Estimated by a model fitted to DFT

estimated r2SCAN+rVV10 gives the MnPd (110)/CaIn2P2 (10-10) interface (remark: this method failed a lab check: work of separation) a work of separation (WoS) of 1.6 J/m2.

estimated r2SCAN+rVV10 predicts that the Co2Si (101)/La2O2Se (0001) interface (remark: this method failed a lab check: work of separation) has a work of separation (WoS) of 1.67 J/m2.

estimated r2SCAN+rVV10 gives the TaSe3 (001)/PrMg2 (110) interface a work of separation (WoS) of 2.08 J/m2.

estimated r2SCAN+rVV10 gives the Fe (110)/Ca3SiO (001) interface (remark: this method failed a lab check: work of separation) a work of separation (WoS) of 1.36 J/m2.

estimated r2SCAN+rVV10 gives the NiFe2O4 (100) [spinel (110)]/RbGeI3 (110) interface a work of separation (WoS) of 0.6 J/m2.

estimated r2SCAN+rVV10 gives the Ta2C (01-11)/TmAu (110) interface a work of separation (WoS) of 2.87 J/m2.

estimated r2SCAN+rVV10 predicts that P63/mmc Co(0001) on P4/mmm BaNb4O6(001) has a work of separation (WoS) of 1.76 J/m2.

estimated r2SCAN+rVV10 gives the hexagonal NbN (10-11)/Pt (100) interface a work of separation (WoS) of 5.19 J/m2.

estimated r2SCAN+rVV10 predicts that the SiO2 (100) [P4_12_12]/RbHoSe2 (10-11) interface has a work of separation (WoS) of 1.56 J/m2.

estimated r2SCAN+rVV10 gives the SnO2 (100)/TlAgTe (100) interface a work of separation (WoS) of 0.65 J/m2.

estimated r2SCAN+rVV10 predicts that the Al (001)/CeO2 (111) (fluorite structure) interface (remark: this method failed a lab check: a work of adhesion's change between two substrates) has an interfacial cleavage energy of 1.82 J/m2.

estimated r2SCAN+rVV10 predicts that the TiN (001)/YB-terminated YB2 (11−21) (aluminium diboride structure) interface (remark: this method has passed no lab check, and failed one on pairs that react) has an interfacial cleavage energy of 1.67 J/m2.

estimated r2SCAN+rVV10 predicts that Fm-3m Ni(111) on P63/mmc AlTi4N3(0001) has a work of separation (WoS) of 5.55 J/m2.

estimated r2SCAN+rVV10 predicts that P63/mmc Sm(0001) on Pnma IrGe(001) has a work of separation (WoS) of 3.7 J/m2.

estimated r2SCAN+rVV10 predicts that the TiRe (110)/Cu2GeTe3 (121) interface has a work of separation (WoS) of 2.67 J/m2.

estimated r2SCAN+rVV10 predicts that the CoPt (001)/HfTe2 (0001) interface has a work of separation (WoS) of 1.22 J/m2.

estimated r2SCAN+rVV10 gives the ScTaO4 (110)/Li2Se (110) interface a work of separation (WoS) of 0.67 J/m2.

estimated r2SCAN+rVV10 predicts that the NbIr (110)/LaSn3 (110) interface has a work of separation (WoS) of 2.95 J/m2.

estimated r2SCAN+rVV10 gives the VP (10-10)/CuAl (10-1) interface a work of separation (WoS) of 2.17 J/m2.

estimated r2SCAN+rVV10 predicts that the Pt3Sn (111)/HfSi2 (101) (C49 structure) interface (remark: this method has passed no lab check, and failed one on pairs that react) has an interfacial cleavage energy of 3.35 J/m2.

estimated r2SCAN+rVV10 predicts that the ZrNi3 (10-11)/YCo5 (10-10) interface has a work of separation (WoS) of 4.42 J/m2.

estimated r2SCAN+rVV10 gives the KYS2 (10-14)/ThOTe (001) interface a work of separation (WoS) of 0.41 J/m2.

estimated r2SCAN+rVV10 gives P63/mmc Os(10-11) on I41/amd Sn(100) a work of separation (WoS) of 3.58 J/m2.

estimated r2SCAN+rVV10 predicts that the LaSb (100)/V2AlC (0001) interface has a work of separation (WoS) of 2.45 J/m2.

estimated r2SCAN+rVV10 gives the ZrC (100)/LaCuO2 (11-20) interface (remark: this method failed a lab check: work of separation) a work of separation (WoS) of 1.26 J/m2.

estimated r2SCAN+rVV10 predicts that the Cu2CdSnTe4 (101)/MgV2O6 (001) interface has a work of separation (WoS) of 0.25 J/m2.

estimated r2SCAN+rVV10 gives the PrMg (100)/PtIn2 (111) interface a work of separation (WoS) of 2.23 J/m2.

estimated r2SCAN+rVV10 gives the ScPt3 (100)/V3B2 (201) interface a work of separation (WoS) of 4.75 J/m2.

estimated r2SCAN+rVV10 predicts that the hexagonal Co (0001)/Zr (0001) interface has a work of separation (WoS) of 4.44 J/m2.

estimated r2SCAN+rVV10 predicts that the NbIr (101)/Xe (111) interface (remark: this method failed a lab check: work of separation) has a work of separation (WoS) of 0.28 J/m2.

estimated r2SCAN+rVV10 predicts that the Pd (110)/NdCuS2 (001) interface (remark: this method failed a lab check: work of separation) has a work of separation (WoS) of 2.21 J/m2.

estimated r2SCAN+rVV10 predicts that P63/mmc Ti3Al(20-21) on Fm-3m Rh(100) has a work of separation (WoS) of 6.26 J/m2.